amorphous TiGeLaO<sub>x</sub> (Ti:Ge:La = 81:13:6) was studied in ML-r2SCAN+rVV10 (remark: a learned potential made the glass), where its density (d) equals 4.16 g/cm³.